Properties predicted by machine learning for real and hypothetical materials (not simulated directly).

[ML-r2SCAN] ordered Na0.5Li0.5NH2SO3 [P21, no. 4]: effective mass of a hole (m*h) = 16.7 m0
[ML-r2SCAN+rVV10] Cs2TaOCl5 [I4mm, no. 107]: effective mass of a hole (m*h) = 2.61 m0
[ML-r2SCAN+rVV10] Rb2SnBr2Cl4 [I4/mmm, no. 139]: effective mass of a hole (m*h) = 1.83 m0
[ML-r2SCAN] CuZnAlF6 [P42nm, no. 102]: effective mass of a hole (m*h) = 20.0 m0
[ML-r2SCAN] KCuHfF7 [Cmcm, no. 63]: effective mass of a hole (m*h) = 20.9 m0
[ML-r2SCAN+rVV10] PbHgReCl6 [P-31c, no. 163]: effective mass of a hole (m*h) = 2.33 m0
[ML-r2SCAN+rVV10] TiMoO4F2 [P21/m, no. 11]: effective mass of a hole (m*h) = 2.89 m0
[ML-r2SCAN+rVV10] Ca3Nb2O8 [C2/m, no. 12]: effective mass of a hole (m*h) = 3.7 m0
[ML-r2SCAN] Al14P8Te9 [P21, no. 4]: effective mass of a hole (m*h) = 1.03 m0
[ML-r2SCAN+rVV10] K6MnTe4 [P63mc, no. 186]: effective mass of a hole (m*h) = 6.3 m0
[ML-r2SCAN+rVV10] Ca2MgBe6Al3P9 [P63]: effective mass of a hole (m*h) = 0.52 m0
[ML-r2SCAN+rVV10] RaMgSe2 [Pnma, no. 62]: effective mass of a hole (m*h) = 0.97 m0
[ML-r2SCAN+U] MnRbF5 [C2/c, no. 15]: effective mass of a hole (m*h) = 9.7 m0
[ML-r2SCAN+rVV10] Sr3BeZnCd3Br16 [Pm]: effective mass of a hole (m*h) = 4.6 m0
[ML-r2SCAN] Nd3BeTiS7 [P63, no. 173]: effective mass of a hole (m*h) = 2.14 m0
[ML-r2SCAN+rVV10] BaCaGaSbO6 [R3]: effective mass of a hole (m*h) = 2.84 m0
[ML-r2SCAN+rVV10] Tl2SnCl5F [I4mm, no. 107]: effective mass of a hole (m*h) = 1.28 m0
[ML-r2SCAN] SrAgIrF6 [P-31c, no. 163]: effective mass of a hole (m*h) = 11.4 m0
[ML-r2SCAN] SrNb4O11 [P6322]: effective mass of a hole (m*h) = 3.19 m0
[ML-r2SCAN+rVV10] La3LiSnSe7 [P63, no. 173]: effective mass of a hole (m*h) = 1.07 m0
[ML-r2SCAN] Li2Mg3SnP4 [I-42m, no. 121]: effective mass of a hole (m*h) = 0.79 m0
[ML-r2SCAN+rVV10] Se9H14SmN3O10S3 [P-1]: effective mass of a hole (m*h) = 6.0 m0
[ML-r2SCAN+rVV10] Cu8H18N10S2 [P-1, no. 2]: effective mass of a hole (m*h) = 3.4 m0
[ML-r2SCAN+rVV10] Ga2SnS4 [Cccm, no. 66]: effective mass of a hole (m*h) = 0.64 m0